Calculated results with some random noise added

zinc-blende SiGe, substitutional carbon on the silicon sublattice next to a fluorine interstitial, an ordered alloy
functional: approximate HSE06
remark: C_Si–F_i(+1) can rearrange into a lower defect; C_Si(0) can rearrange into a lower defect; F_i(+1) can rearrange into a lower defect; F_i can rearrange into a lower defect
binding energy associated with C_Si(0) + F_i(+1) → C_Si–F_i(+1): 0.03 eV

zinc-blende GaAs, O on As's site next to interstitial H
functional: approximate HSE06
charge-neutral pair binding energy: 2.16 eV